Estimates, from a fitted model

Columns: ML-estimated energy gap [electron volts]; ML-estimated room-temperature thermal conductivity [W m⁻¹ K⁻¹]
SrCdO2 (Pnma) = 2.97, 3.58
InP0.85Sb0.15 = 0.99, 10.3
Ir0.25Pb0.75O2 = 0.79, 2.49
Br3Cd5O11V4 = 1.97, 1.94
Ba5P3NO12 = 4.98, 1.53
RbCaCl3 (Pnma) = 7.82, 1.31
WTe0.4S1.6 = 1.71, 31.5
Br0.4I0.6S1.95 = 2.05, 1.43
CaZnO2 (P3121) = 4.23, 4.23
Zn0.55Ga0.45P0.55S0.45 = 2.51, 12.7
Rb2ZnGe3S8 = 3.23, 1.03
RbLaZn2Cl2O3 = 5.01, 1.57
LiW3(BiO3)4 = 2.81, 1.32
AgAl0.33Ga0.67Te2 = 1.57, 0.95
Al0.41Ga0.59Sb = 1.12, 13.9
K2.25Li0.75WClO4 = 5.15, 1.14